Machine-learning estimates, not calculations

Formula & Case & Theory & Binding energy Eb ((Ti_Hf–Mn_i)^4+ formed from Ti_Hf^0 + Mn_i^4+, positive if bound) [eV] \\
\hline
monoclinic HfO2 & defect pair of a Mn interstitial defect and Ti replacing Hf & ML-HSE06 & 0.58 \\